Estimates, from a fitted model

# ML-estimated elastic modulus [GPa]; ML-estimated compression modulus [GPa]; ML-estimated thermal conductivity [W/(m K)]; ML-estimated melting point T_m [K]
Hf0.3Nb0.7B2, 547 278 81 3400
Hf0.8Nb0.2B2, 539 259 82 3400
B6Ba0.28La0.72 (Pm-3m, no. 221), 320 165 67 2900
Ti6Nb4C7N3, 480 275 31.1 3000
Ta4Al0.3Si0.7Au3, 180 217 10.7 1900
Hf3Si, 190 135 5.6 2300
Mn0.43Cu0.57Pt3, 220 236 38.0 1700
Ta0.08V0.92C, 460 290 28.2 2900
bismuth mononitride, 120 76 9.3 1000
Ba0.71La0.29B6 (Pm-3m, no. 221), 310 154 30.2 2800
Ba0.2Zr0.8B2, 400 185 50.0 2900
VMnB4, 450 233 36.1 2300
Nb2.16Mn0.84, 170 200 23.5 1900
La0.26Sr0.74B6, 290 163 19.2 2800
HfNi2Sb2Zn, 130 105 3.06 1400
Ti2Cr3C4N, 400 271 16.5 2200
Gd0.59Y0.41Ni3, 150 128 16.4 1600
P6Rh16Si7, 210 206 7.0 1600
Ti2.576Al1.364Si0.0552P0.0048, 160 115 7.0 1800
Hf0.23Ge1.77O4, 170 137 7.5 1500
Ti2CuN, 240 177 20.2 1800
Ge0.79Sn0.21, 90 69 8.0 810
Ti4HfC4Ca (Fm-3m, no. 225), 270 163 24.5 2600
Sm2Hf2O7, 240 175 1.96 2600
TbCu6Bi6 (P6/mmm, no. 191), 71 72 13.8 890
B4N, 490 213 95 2200
Ti0.95Al0.05, 120 105 14.6 1700
Ba4In6O23 (C2/m, no. 12), 100 91 2.36 1400
Pt2.2Rh3.8, 320 272 112 2100
RbYO2, 140 86 4.14 2100
Hf0.06W0.94C, 587 387 46.4 3200
Be0.1Cu0.9, 140 142 192 1300